Approximate values from a learned model for known or invented materials (not simulated directly)

With ML-r2SCAN meta-GGA, we obtain for AlPd2Zr2 (C2/c) a fraction of daylight transmitted by a 10-nm-thick film of 27.4 %. With ML-r2SCAN+rVV10, we obtain for CoLa4S2 (I4/mmm) a fraction of daylight transmitted by a 10-nm-thick film of 40.8 %. With ML-r2SCAN meta-GGA, we obtain for PdCrHf2 (P4/mmm) a fraction of daylight transmitted by a 10-nm-thick film of 24.9 %. With ML-r2SCAN meta-GGA, we obtain for Ni6Ga8Si (R-3) a fraction of daylight transmitted by a 10-nm-thick film of 25.1 %. With ML-r2SCAN+rVV10, we obtain for Bi5SnSc6 (Amm2) a fraction of daylight transmitted by a 10-nm-thick film of 24.5 %. Calculations on Ba5La2C4 (Fmmm) with ML-r2SCAN meta-GGA yield a fraction of daylight transmitted by a 10-nm-thick film of 46.2 %. With ML-r2SCAN meta-GGA, we obtain for HfTa6N (P-31c) a fraction of daylight transmitted by a 10-nm-thick film of 19.9 %. Calculations on YSc2Rh4Zn (R-3m) with ML-r2SCAN meta-GGA yield a fraction of daylight transmitted by a 10-nm-thick film of 36.9 %. Calculations on ZnAg2Sr6 (Fmmm) with ML-r2SCAN meta-GGA yield a fraction of daylight transmitted by a 10-nm-thick film of 59.5 %. With ML-r2SCAN meta-GGA, we obtain for Pd7Sn4Ga2Hf6Ca (Pmc2_1) a fraction of daylight transmitted by a 10-nm-thick film of 21.4 %. Calculations on V4PSe8 (Pbam) with ML-r2SCAN+rVV10 yield a fraction of daylight transmitted by a 10-nm-thick film of 35.7 %. Calculations on ZnSc2Ge3 (P6_3/mmc) with ML-r2SCAN meta-GGA yield a fraction of daylight transmitted by a 10-nm-thick film of 18.0 %. Calculations on ZnSr2Se (Cmcm) with ML-r2SCAN+rVV10 yield a fraction of daylight transmitted by a 10-nm-thick film of 62.7 %. Calculations on Mn4MoTa5 (P4/mmm) with ML-r2SCAN meta-GGA yield a fraction of daylight transmitted by a 10-nm-thick film of 12.3 %. With ML-r2SCAN meta-GGA, we obtain for Sc3Mg2Zn3 (Immm) a fraction of daylight transmitted by a 10-nm-thick film of 24.9 %. With ML-r2SCAN meta-GGA, we obtain for Ba3CoGe (P21/m) a fraction of daylight transmitted by a 10-nm-thick film of 34.6 %. Calculations on PtAuFe (Cmcm) with ML-r2SCAN meta-GGA yield a fraction of daylight transmitted by a 10-nm-thick film of 19.1 %. Calculations on AgZn4Al5 (C2/m) with ML-r2SCAN meta-GGA yield a fraction of daylight transmitted by a 10-nm-thick film of 11.8 %. Calculations on MgV6Si (Pm-3) with ML-r2SCAN meta-GGA yield a fraction of daylight transmitted by a 10-nm-thick film of 17.0 %. Calculations on NbPd6Zr2 (P-3m1) with ML-r2SCAN meta-GGA yield a fraction of daylight transmitted by a 10-nm-thick film of 19.7 %. With ML-r2SCAN meta-GGA, we obtain for Y2Al3AsSi4 (P-4m2) a fraction of daylight transmitted by a 10-nm-thick film of 18.2 %. Calculations on Pb4SiN2S (P-6m2) with ML-r2SCAN meta-GGA yield a fraction of daylight transmitted by a 10-nm-thick film of 36.3 %. Calculations on Ti2B3Zn (P-3m1) with ML-r2SCAN meta-GGA yield a fraction of daylight transmitted by a 10-nm-thick film of 24.9 %. With ML-r2SCAN meta-GGA, we obtain for Rh6Cu10Ga6NbTa (Cmmm) a fraction of daylight transmitted by a 10-nm-thick film of 19.9 %. Calculations on Zr8Ga3Ge3Bi2N4 (P4/mmm) with ML-r2SCAN meta-GGA yield a fraction of daylight transmitted by a 10-nm-thick film of 21.9 %. Calculations on VTlP2 (P6_3/mmc) with ML-r2SCAN meta-GGA yield a fraction of daylight transmitted by a 10-nm-thick film of 25.4 %. Calculations on SrGeGa6 (P4/mmm) with ML-r2SCAN meta-GGA yield a fraction of daylight transmitted by a 10-nm-thick film of 16.1 %. Calculations on TaSe (R-3m) with ML-r2SCAN+rVV10 yield a fraction of daylight transmitted by a 10-nm-thick film of 30.2 %. Calculations on Pd2RhBaB2 (Cmmm) with ML-r2SCAN meta-GGA yield a fraction of daylight transmitted by a 10-nm-thick film of 29.0 %. With ML-r2SCAN meta-GGA, we obtain for Au4PtSr8 (R-3m) a fraction of daylight transmitted by a 10-nm-thick film of 51.1 %. Calculations on Cu4ZrNb2Ge4 (Immm) with ML-r2SCAN meta-GGA yield a fraction of daylight transmitted by a 10-nm-thick film of 20.4 %. With ML-r2SCAN meta-GGA, we obtain for NiMn4Si (P4/mcc) a fraction of daylight transmitted by a 10-nm-thick film of 21.7 %.